# A fitted model's guesses for real and hypothetical materials (not simulated directly)

Crystal	Space group	System	Method	Remark	Result
InAs (indium arsenide)	#186	H interstitial defect	an ML model of the study of a defect (r2SCAN+rVV10, against HSE06's band edges)	further charges may be stable	mid-gap defect formation energy in the most favourable chemical-potential limit 1.57 eV
MgMo2O7 (magnesium molybdenum oxide)	#14	Cl interstitial defect	an ML model of the study of a defect (r2SCAN, against HSE06's band edges)	further charges may be stable	mid-gap defect formation energy in the most favourable chemical-potential limit 2.20 eV
AsOF	#62	missing O atom, at the defect's most favorable μ limit	ML-r2SCAN+rVV10 with HSE06 band edges	further charges may be stable	defect formation energy with E_F halfway between the VBM and CBM 1.49 eV
InSb (indium antimonide)	#186	Ni substitutional on In	an ML model of the study of a defect (r2SCAN+rVV10, against HSE06's band edges)	further charges may be stable	mid-gap defect formation energy in the most favourable chemical-potential limit 1.68 eV
sillenite-type Bi12TiO20	-	Ni interstitial defect	an ML model of the study of a defect (r2SCAN, against HSE06's band edges)	further charges may be stable	mid-gap defect formation energy in the most favourable chemical-potential limit 1.21 eV
ZnIn2S4 (zinc indium sulfide)	#227	S interstitial, at the defect's most favorable μ limit	ML-r2SCAN with HSE06 band edges	further charges may be stable	defect formation energy with E_F halfway between the VBM and CBM 1.66 eV
Mg3ZnO4 (magnesium zinc oxide)	#139	missing O atom, at the defect's most favorable μ limit	ML-r2SCAN with HSE06 band edges	further charges may be stable	defect formation energy with E_F halfway between the VBM and CBM 2.29 eV
Sc2WO6 (scandium tungsten oxide)	#19	antisite W on the Sc sublattice, at the defect's most favorable μ limit	ML-r2SCAN with HSE06 band edges	further charges may be stable	defect formation energy with E_F halfway between the VBM and CBM -1.91 eV